Machine-learning estimates, not calculations

[ML-predicted DFT-HSE06] silicon-I, Hf on a lattice site complexed with the Cl interstitial: pair binding energy for Hf_Si[0] + Cl_i[+] → (Hf_Si-Cl_i)[+] (positive means attraction) = 0.51 eV
[estimated DFT-HSE06] zincblende indium phosphide (space group F-43m), Be at the In position complexed with the Li interstitial: pair binding energy for Fermi energy at mid-gap (positive means attraction) = 0.41 eV
[surrogate DFT-HSE06] wurtzite ZnO (space group P63mc), interstitial Li next to interstitial N: pair binding energy for Li_i[+] + N_i[−] → (Li_i-N_i)[0] (positive means attraction) = 1.15 eV
[estimated DFT-HSE06] monoclinic HfO2 (space group P21/c), Fe on Hf's site next to Sc on Hf's site: pair binding energy for neutral defects (positive means attraction) = 0.56 eV